Estimated by a model fitted to DFT

Task: estimate the surrogate HSE06 hybrid DFT result for a complex of a Mn interstitial and a P substitutional on C in 4H-silicon carbide (remark: shallow levels aren't counted).
Answer: transition level above valence band (+1/0) 2.57 eV

Q: What does estimated HSE06 hybrid DFT give for Mg on Si's site next to interstitial O in alpha-quartz SiO2 (space group P3221) (remark: shallow levels aren't counted)?
A: The transition level above valence band (-2/-4) is 5.87 eV.